Values estimated by a neural network for real and hypothetical materials (not simulated directly):

When LiCo2Rh [C2/m] is calculated with ML-r2SCAN, the room-temperature resistivity is 9.7 μΩ cm.
When Ni2BeZn2 [P-3m1] is calculated with ML-PBEsol, the heat of formation is -0.24 eV per atom.
When the (10-1) surface of RuGeF6 [P-1] is calculated with ML-r2SCAN, the surface energy σ is 0.51 J m-2.
We ran ML-r2SCAN+rVV10 on the cubic KMgF3(110)/hexagonal Hf5Ge3(10-10) interface (remark: this method failed a lab check) and found that its interfacial work of separation is 1.48 J m-2.
When a-(SiO2)0.919(Al2O3)0.065(Y2O3)0.016 is calculated with ML-HSE06 (remark: a learned potential made the glass), the estimated electronic gap counting tail states is 6.15 eV.
When the MoIr/InGaAs2(110) contact is calculated with ML-r2SCAN with HSE06 band edges (remark: this method failed a lab check), the electron injection barrier is -0.18 eV.
We ran ML-r2SCAN+rVV10 on Ta46Mg32As22 metallic glass (remark: a learned potential made the glass) and found that its formation energy per atom is -0.13 eV per atom.
When the orthorhombic SrNbO3(100)/cubic GaSb(100) interface is calculated with ML-r2SCAN+rVV10 (remark: this method failed a lab check), the interfacial work of separation is 1.30 J m-2.
We ran ML-r2SCAN on Sc4IrPt3 [R3m] and found that its estimated band gap Eg is 0.00 eV.
When amorphous Te40Ge28Se32 is calculated with ML-r2SCAN with HSE06's shift (remark: a learned potential made the glass; this method failed a lab check), the estimated E_Tauc is 0.83 eV.
We ran ML-r2SCAN+rVV10 on SrYCuSe2S [P1] (at 300 K) and found that its isotopically pure lattice thermal conductivity is 1.90 W/m-K.
We ran ML-r2SCAN on ScCo2P2 [I4/mmm] and found that its heat of formation is -0.98 eV per atom.
We ran ML-r2SCAN+D3 on a-Ge33Si22As5Te40 (remark: a learned potential made the glass) and found that its formation energy per atom is 0.08 eV per atom.
We ran ML-r2SCAN+rVV10 on LiMgN [P4/nmm] and found that its incompressibility is 100 GPa.
We ran ML-r2SCAN with HSE06 band edges on W on Ta's site in SbTa3O9 [Pnma] (remark: further charges may be stable) and found that its (+/0) charge transition level above the VBM is 2.73 eV.
When Tm2ZnTeSe3 [R-3m] is calculated with ML-HSE06 (remark: 4f levels left out), the estimated band gap Eg is 1.48 eV.